Surrogate-model predictions

compound, method, remark, result
hexagonal Cr2AlC(0001)/L12 ScRh3(111), ML-r²SCAN+rVV10, -, separation work 5.39 J/m²
Pnma Cr3C(010) on Fd-3m LaRu2(111), ML-r²SCAN+rVV10, -, separation work 3.77 J/m²
B27-TiB(210)/β′-NbRu(110), ML-r²SCAN+rVV10, -, separation work 4.79 J/m²
Fm-3m PtIn2(110) on I-42d CuInSe2(110), ML-r²SCAN+rVV10, this method failed a lab check: work of separation, separation work 0.96 J/m²
orthorhombic PtF4(100)/monoclinic Nb2O5(100), ML-r²SCAN+rVV10, -, separation work 1.21 J/m²
hexagonal Cd(0001)/spinel ZnRh2O4(111), ML-r²SCAN+rVV10, this method failed a lab check: work of separation, separation work 1.86 J/m²
cubic BAs(110)/trigonal CaIr2P2(10-10), ML-r²SCAN+rVV10, -, separation work 1.22 J/m²
B20 PdGa(110)/cubic Ir3Ge7(110), ML-r²SCAN+rVV10, -, separation work 2.45 J/m²
orthorhombic CoB(001)/orthorhombic Ta3N5(001), ML-r²SCAN+rVV10, this method failed a lab check: work of separation, separation work 2.74 J/m²
Mg(0001) on LiTaO3(10−10) (lithium niobate structure), ML-r²SCAN+rVV10, this method failed a lab check: a work of adhesion's change between two substrates, ideal work of separation (W_sep) 1.16 J/m²
orthorhombic Ni3B(010)/half-Heusler VFeSb(110), ML-r²SCAN+rVV10, this method failed a lab check: work of separation, separation work 4 J/m²
Cmcm TiSi2(010) on Pnma BaI2(100), ML-r²SCAN+rVV10, this method failed a lab check: work of separation, separation work 0.63 J/m²
P-3m1 HfS2(0001) on Fm-3m PbF2(111), ML-r²SCAN+rVV10, -, separation work 0.28 J/m²
tetragonal CuAl2(211)/cubic AlP(110), ML-r²SCAN+rVV10, this method failed a lab check: work of separation, separation work 1.34 J/m²
hexagonal Tc(10-11)/rhombohedral KLaO2(0001), ML-r²SCAN+rVV10, this method failed a lab check: work of separation, separation work 0.5 J/m²
palmierite-type Ba3P2O8(0001)/orthorhombic Ca2SnO4(010), ML-r²SCAN+rVV10, -, separation work 0.83 J/m²
rhombohedral PdCoO2(01-12)/orthorhombic Mo2C(101), ML-r²SCAN+rVV10, -, separation work 3.03 J/m²
P-6m2 MoP(0001) on Fm-3m Cu(100), ML-r²SCAN+rVV10, -, separation work 3.96 J/m²
TaN(10-10) [P-6m2]/fluorite-type PtIn2(110), ML-r²SCAN+rVV10, -, separation work 1.28 J/m²
P6/mmm Li3N(10-10) on Pbca ZnAs(100), ML-r²SCAN+rVV10, -, separation work 0.74 J/m²
C15 YPt2(100)/cubic GaAs(110), ML-r²SCAN+rVV10, this method failed a lab check: work of separation, separation work 1.85 J/m²
orthorhombic AuSn4(001)/trigonal Pr2O3(0001), ML-r²SCAN+rVV10, this method failed a lab check: work of separation, separation work 0.83 J/m²
Ce(111) on polar orthorhombic hafnia-type HfO2(110), ML-r²SCAN+rVV10, this method failed a lab check: a work of adhesion's change between two substrates, ideal work of separation (W_sep) 2.03 J/m²
orthorhombic Cu3Ge(100)/hcp Os(10-11), ML-r²SCAN+rVV10, -, separation work 4.21 J/m²
I-4 Cu2ZnSnS4(100) on I-42m NiSi3P4(100), ML-r²SCAN+rVV10, -, separation work 2.33 J/m²
β-Mo2N(001)/1:2 ordered perovskite Ba3MgNb2O9(01-11), ML-r²SCAN+rVV10, this method failed a lab check: work of separation, separation work 3.06 J/m²
cubic BaNbO3(100)/cubic Pd13Te3(100), ML-r²SCAN+rVV10, -, separation work 1.98 J/m²
hexagonal WC(10-10)/cubic CsPbBr3(100), ML-r²SCAN+rVV10, this method failed a lab check: work of separation, separation work 0.58 J/m²
Imma BaAg2(112) on P6322 Ni3N(10-11), ML-r²SCAN+rVV10, -, separation work 2.75 J/m²
P63/mmc Sr(0001) on Pnma Sr2Sn(100), ML-r²SCAN+rVV10, this method failed a lab check: work of separation, separation work 0.65 J/m²
trigonal SiTe2(01-11)/δ-NbN(100), ML-r²SCAN+rVV10, -, separation work 1.43 J/m²
orthorhombic KAs(001)/cubic GaSb(110), ML-r²SCAN+rVV10, -, separation work 0.43 J/m²